Surrogate-model predictions

estimated r2SCAN+rVV10 gives cubic Mo₃Si(100) deposited on tetragonal AuI(001) (remark: this method failed a lab check: work of separation) an interface separation energy of 1.65 J m⁻².
estimated r2SCAN+rVV10 predicts that hexagonal Ti₂InN(0001) deposited on cubic TiW(100) [bcc (100)] has an interface separation energy of 3.83 J m⁻².
estimated r2SCAN+rVV10 gives C15 YRh₂(110) deposited on cubic NaBr(110) (remark: this method failed a lab check: work of separation) an interface separation energy of 0.75 J m⁻².
estimated r2SCAN+rVV10 gives tetragonal CuGaS₂(101) deposited on orthorhombic OsP₂(001) an interface separation energy of 1.58 J m⁻².